Estimated by a model fitted to DFT

| Crystal | Theory | Remark | Result |
|---|---|---|---|
| strontium sulfide (100) (Fm-3m) deposited on tetracalcium trialuminate (100) (I-43m) | ML-predicted r2SCAN+rVV10 | - | work per unit area to separate the interface into two free surfaces 1.01 J/m² |
| zinc thiogallate (100) (I-4) deposited on RbSmO2(10-14) (R-3m) | ML-predicted r2SCAN+rVV10 | - | work per unit area to separate the interface into two free surfaces 0.57 J/m² |
| P6/mmm YB2(11-20) on I41/amd Sn(110) | ML-predicted r2SCAN+rVV10 | - | work per unit area to separate the interface into two free surfaces 2.15 J/m² |
| V3Sn(111) (Pm-3n) deposited on calcium sulfate (100) (Cmcm) | ML-predicted r2SCAN+rVV10 | this method failed a lab check: work of separation | work per unit area to separate the interface into two free surfaces 1.01 J/m² |
| TiW(100) (Fd-3m) [bcc (100)] deposited on YPt2(110) (Fd-3m) | ML-predicted r2SCAN+rVV10 | - | work per unit area to separate the interface into two free surfaces 4.21 J/m² |
| Pnnm CrB4(001) on P-31m CaSb2O6(10-11) | ML-predicted r2SCAN+rVV10 | this method failed a lab check: work of separation | work per unit area to separate the interface into two free surfaces 2.31 J/m² |
| lead(111) on a hafnium oxide (−111) (baddeleyite structure) substrate | ML-predicted r2SCAN+rVV10 | this method failed a lab check: a work of adhesion's change between two substrates | reversible work per unit area to separate the interface into two free surfaces 0.51 J/m² |
| pentatitanium trisilicide (10-10) (P6_3/mcm) deposited on nickel subsulfide (21-31) (R32) | ML-predicted r2SCAN+rVV10 | - | work per unit area to separate the interface into two free surfaces 3.34 J/m² |
| barium germanate (001) (P2_12_12_1) deposited on copper gallium oxide (01-12) (R-3m) | ML-predicted r2SCAN+rVV10 | - | work per unit area to separate the interface into two free surfaces 1.13 J/m² |
| NbRh3(110) (Pm-3m) deposited on iron platinum (001) (P4/mmm) | ML-predicted r2SCAN+rVV10 | - | work per unit area to separate the interface into two free surfaces 4.93 J/m² |
| R-3m Ti8C5(0001) on F-43m BP(111)A | ML-predicted r2SCAN+rVV10 | this method failed a lab check: work of separation | work per unit area to separate the interface into two free surfaces 4.94 J/m² |
| PtCoO2(01-12) (R-3m) deposited on cobalt aluminide (110) (Pm-3m) | ML-predicted r2SCAN+rVV10 | - | work per unit area to separate the interface into two free surfaces 2.97 J/m² |
| AlInAs2(100) (P-4m2) [zincblende (110)] deposited on Sc4C3(110) (I-43d) | ML-predicted r2SCAN+rVV10 | - | work per unit area to separate the interface into two free surfaces 2.3 J/m² |
| Zr2Ni(110) (I4/mcm) deposited on Ta5N6(0001) (P6_3/mcm) | ML-predicted r2SCAN+rVV10 | - | work per unit area to separate the interface into two free surfaces 4.8 J/m² |
| Ti2AlN(0001) (P6_3/mmc) deposited on BST50(110) (I4mm) [perovskite (100)] | ML-predicted r2SCAN+rVV10 | this method failed a lab check: work of separation | work per unit area to separate the interface into two free surfaces 3.19 J/m² |
| molybdenum monocarbide (10-10) (P-6m2) deposited on SRO(010) (Pnma) | ML-predicted r2SCAN+rVV10 | - | work per unit area to separate the interface into two free surfaces 2.83 J/m² |
| dysprosium dihydride (110) (Fm-3m) deposited on V8N(100) (P4_2/mnm) | ML-predicted r2SCAN+rVV10 | - | work per unit area to separate the interface into two free surfaces 2.46 J/m² |
| Fd-3m HfMo2(110) on Fm-3m Au(100) | ML-predicted r2SCAN+rVV10 | - | work per unit area to separate the interface into two free surfaces 4.19 J/m² |
| calcium(111) on a gallium nitride (10−10) (wurtzite type) substrate | ML-predicted r2SCAN+rVV10 | this method failed its lab check | reversible work per unit area to separate the interface into two free surfaces 2.03 J/m² |
| hafnium pentatelluride (021) (Cmcm) deposited on ThNi2(10-11) (P6/mmm) | ML-predicted r2SCAN+rVV10 | - | work per unit area to separate the interface into two free surfaces 2.14 J/m² |
| cobalt(111) (Fm-3m) deposited on sodium(111) (Im-3m) | ML-predicted r2SCAN+rVV10 | - | work per unit area to separate the interface into two free surfaces 1.5 J/m² |
| cesium dichloroiodide (01-12) (R-3m) deposited on ZrGeTe4(010) (Cmc2_1) | ML-predicted r2SCAN+rVV10 | - | work per unit area to separate the interface into two free surfaces 0.19 J/m² |
| Pnma Ir2Si(100) on Cmcm ScGe2(001) | ML-predicted r2SCAN+rVV10 | - | work per unit area to separate the interface into two free surfaces 4.33 J/m² |
| titanium disilicide (010) (Fddd) deposited on molybdenum dioxide (100) (P4_2/mnm) | ML-predicted r2SCAN+rVV10 | - | work per unit area to separate the interface into two free surfaces 2.57 J/m² |